Surrogate-model predictions

compound, space group, case, method, remark, result
wurtzite AlN, -, lithium in place of one aluminum atom next to interstitial nitrogen, ML-predicted HSE06, shallow levels aren't counted, (+3/+2) level measured from the valence band maximum 0.12 eV
2H-MoS2, P63/mmc, first-neighbour pair formed by one B atom in place of a host Mo atom and Ge on the Mo sublattice, estimated HSE06, shallow levels aren't counted, ε(-2/-3) above the valence band maximum 0.98 eV
α-Al2O3, -, Ba replacing an Al atom next to a V_Al vacancy, ML-predicted HSE06, shallow levels aren't counted, 0/-1 thermodynamic level (from VBM) 1.41 eV
germanium, -, Te_Ge substitution next to a Cu_i interstitial, estimated HSE06, shallow levels aren't counted, transition level for +3/+1 relative to the VBM 0.46 eV
cubic In2O3, -, nearest-neighbour configuration of the C-on-O substitution and Mn at an interstitial site, surrogate HSE06, shallow levels aren't counted, transition level for +8/+6 relative to the VBM 0.76 eV
β-Ga2O3, -, one Be atom in place of a host Ga atom with one Mn atom in an interstitial position as its nearest neighbour, surrogate HSE06, shallow levels aren't counted, 0/-1 level relative to the VBM 4.17 eV
monoclinic HfO2, -, Hf_i defect in the first coordination shell of substitutional Te on the O site, ML-HSE06, shallow levels aren't counted, position of the 0/-1 level above the VBM 5.23 eV
BN, F-43m, first-neighbour pair formed by C substituting for B and an extra Fe atom between lattice sites, ML-predicted HSE06, shallow levels aren't counted, position of the 0/-1 level above the VBM 5.02 eV
"Hf0.5Zr0.5O2 in hafnia's polar orthorhombic form, with Hf and Zr in alternate (001) planes", -, nearest-neighbour pair of substitutional Li on the Zr site and substitutional C on the Hf site, surrogate HSE06, shallow levels aren't counted, ε(-1/-3) referenced to the valence band edge 1.86 eV
α-quartz SiO2, P3221, Se substituting for O in the first coordination shell of a single F interstitial, estimated HSE06, shallow levels aren't counted, transition level above valence band (0/-1) 3.44 eV
MgO, Fm-3m, complex of Ga in place of one O atom and interstitial Mn, ML-predicted HSE06, shallow levels aren't counted, -1/-2 charge-state transition energy above the VBM 6.47 eV
"In0.5Ga0.5As, with In and Ga in alternate (001) planes (the real alloy is mostly random)", -, nearest-neighbor pair of interstitial indium and magnesium substituting for gallium, estimated HSE06, shallow levels aren't counted, "+2/0 level, VBM-referenced 0.62 eV"
zinc-blende InP, F-43m, complex of Si occupying one In site and the Ba-on-In substitution at nearest-neighbour separation, surrogate HSE06, shallow levels aren't counted, transition level above valence band (+2/+1) 0 eV
zinc-blende SiGe, -, "Pt in place of one Si atom beside Ga replacing a Si atom, an ordered alloy", ML-estimated HSE06, shallow levels aren't counted, transition level above valence band (+1/0) 0.2 eV
tetragonal SrTiO3, -, Al_Ti substitution next to sulfur replacing an oxygen atom, surrogate HSE06, shallow levels aren't counted, +5/+3 ionization level above the VBM 1.2 eV
ZrSiO4, I41/amd, F_O-Ga_Zr complex, ML-HSE06, shallow levels aren't counted, location of ε(+1/0) above the valence band edge 0.32 eV
rutile SnO2, -, one Cr atom in an interstitial position as a nearest neighbour of the O vacancy, ML-estimated HSE06, shallow levels aren't counted, (+2/+1) level measured from the valence band maximum 2.36 eV
Si-I, -, substitutional Ge neighboring vanadium at an interstitial site, estimated DFT-HSE06, shallow levels aren't counted, (+2/+1) CTL above the VBM 0.38 eV
InGaZnO4, P2/m, "nearest-neighbour pair of substitutional Sn on the Zn site and As on the In sublattice, an ordered alloy", ML-estimated HSE06, shallow levels aren't counted, transition level above valence band (+4/+2) 1.89 eV
monoclinic ZrO2, P21/c, In_Zr substitution paired with a H_i interstitial, estimated HSE06, shallow levels aren't counted, 0/-2 thermodynamic level (from VBM) 4.27 eV
bixbyite Y2O3, -, Ni interstitial next to the Ge_Y substitutional defect, estimated HSE06, shallow levels aren't counted, ε(-2/-3) − E_V 5.02 eV
wurtzite ZnO, -, extra Na atom between lattice sites paired with one H atom in an interstitial position at nearest-neighbour distance, ML-predicted HSE06, shallow levels aren't counted, +2/0 level relative to the VBM 2.52 eV
4H-SiC, P63mc, Al_C substitutional defect immediately neighbouring the As_Si substitutional defect, estimated HSE06, shallow levels aren't counted, ε(+1/0) above the valence band maximum 0.91 eV
bulk 2H-WS2, -, Se on S's site next to interstitial N, estimated HSE06, shallow levels aren't counted, +1/0 ionization level above the VBM 0.52 eV
wurtzite GaN, P63mc, complex of Re at a site normally held by Ga and one Fe atom in place of a host Ga atom at nearest-neighbour separation, ML-HSE06, shallow levels aren't counted, position of the +3/+2 level above the VBM 0.71 eV
rutile GeO2, -, Ni_i interstitial beside F on the O site, ML-estimated HSE06, shallow levels aren't counted, ε(+3/+2) referenced to the valence band edge 1.41 eV
orthorhombic Si2N2O, -, Al_Si-P_O pair, ML-HSE06, shallow levels aren't counted, transition level for +3/+1 relative to the VBM 0.96 eV
diamond, -, first-neighbour pair formed by the Ni interstitial and Te on the C sublattice, estimated HSE06, shallow levels aren't counted, ε(+2/+1) referenced to the valence band edge 1.35 eV
β-Si3N4, -, nearest-neighbour configuration of Zr at a site normally held by Si and the Na interstitial, surrogate HSE06, shallow levels aren't counted, energy of the +1/0 transition above the valence band top 3.71 eV
anatase TiO2, -, Li_Ti substitutional defect and the N_O substitutional defect on neighbouring sites, estimated HSE06, shallow levels aren't counted, (+4/+2) level measured from the valence band maximum 1.86 eV
bulk 2H-WSe2, -, nearest-neighbour pair of Ge on the W sublattice and a single Sc atom replacing W, ML-HSE06, shallow levels aren't counted, "-2/-3 level, VBM-referenced 1.12 eV"
zinc-blende ZnSe, -, complex of an interstitial H atom and the P-on-Zn substitution at nearest-neighbour separation, estimated HSE06, shallow levels aren't counted, "+2/0 level, VBM-referenced 1.09 eV"